Learned estimates of DFT results

crystal, symmetry, case, theory, work function [eV]
Zr3As, "Pnma, orthorhombic", (201) surface plane, ML-r2SCAN, 3.58
Co2TiTe3, "P21/m, monoclinic", (10-1) surface plane, ML-r2SCAN, 4.70
ZrCrB2, Pnma, (001) surface, ML-r2SCAN, 3.97
LaRhCuZn, R3m, (0001) surface, ML-r2SCAN, 2.34
ScP, "Fm-3m, cubic", (111) surface plane, ML-r2SCAN+rVV10, 2.60
Ca3Pt3Cu, Cmcm, (100) surface, ML-r2SCAN, 3.26
ZrP2O, Cmmm, (001) surface, ML-r2SCAN, 5.20
Sm2Co2In, "Cmmm, orthorhombic", (111) surface plane, ML-r2SCAN, 3.55
Zr4N3, "I4/mmm, tetragonal", (112) surface plane, ML-PBEsol, 2.97
Fe9PtAu2, "Pm-3n, cubic", (111) surface plane, ML-r2SCAN, 4.28
MoIr3, P63/mmc, (10-13) surface, ML-r2SCAN, 4.98
ordered SrY3In1.5Ga0.5Ru4, "Cm, monoclinic", (001) surface plane, ML-r2SCAN, 2.57
Hf4Fe3N6, "P4/mmm, tetragonal", (101) surface plane, ML-PBEsol, 3.55
LaV2Re6, "I41/amd, tetragonal", (112) surface plane, ML-r2SCAN, 3.84
MgHg2, Imma, (011) surface, ML-r2SCAN, 4.03
Pt5MgGa, P4/mmm, (113) surface, ML-r2SCAN, 4.94